At the ML-r²SCAN+rVV10 level, amorphous Lu68P16Hf16 oxide (remark: a learned potential made the glass) shows an elastic modulus (E) of 111 GPa.
At the ML-HSE level, S₄H₁₆Fe₃P₄Se₄ in No. 15 shows a predicted band gap of 2.40 eV.
At the ML-r²SCAN level, a-Al₂O₃ with a largely disordered AlPt metal gate, with 7 interfacial O atoms per nm² (remark: a learned potential made the glass) shows an unrelaxed W_ad of 3.32 J/m².
According to ML-r²SCAN, the dilute limit of Cu doping in Pd in No. 194 has an E_sol relative to the pure solute element of -0.16 eV.
At the ML-r²SCAN level, HfRh2InB8 in P6/mmm shows a predicted band gap of 0.00 eV.
According to ML-r²SCAN, the (0 1 0) surface of HfIrSe in No. 63 has a surface formation energy of 0.08 J/m².
According to ML-HSE, YAgBi₂S₅ in No. 36 has an ε_inf of 8.3.
At the ML-r²SCAN with HSE06 band edges level, ZrB2 on Si(001), with segregated Au (remark: this method failed a lab check) shows an n-type barrier height of 0.49 eV.